Formula; Symmetry; Method; Remark; Result
amorphous Si75Ta25 oxynitride with 37% N; -; an ML model of a learned potential; -; mass per unit volume 4.05 g/cm³
HfNi₂Ga/AlGaN₂(0001̄) interface; -; ML-r2SCAN with HSE06 band edges; this method failed a lab check; n-SBH 2.08 eV
KCuZrTeSe2; Cmcm; ML-r2SCAN+rVV10; -; formation energy -1.18 eV per atom
a-Hf₀.₅₄Ti₀.₂₃La₀.₂₃O₀.₁₉₈N₁.₁₂₄; -; ML-r2SCAN+rVV10; a learned potential made the glass; E 133 GPa
amorphous Si37Se63; -; ML-DFT-HSE06; a learned potential made the glass; predicted bandgap energy with band tails omitted 2.95 eV
monoclinic MnNb(PO₄)₂; P2₁/m, no. 11; ML-r2SCAN+U and HSE06; -; static relative permittivity 8.8
monoclinic neodymium tantalate(1 0 0) surface; P2₁/c, no. 14; an ML model of the study of adsorption in HSE06 (starting from r2SCAN's structures); -; OH adsorption energy (HSE06) 2.23 eV
Ba(110)/ZnO(112̄0) (wurtzite type) stack; -; ML-r2SCAN+rVV10; this method failed a lab check; interfacial cleavage energy 1.62 J m-2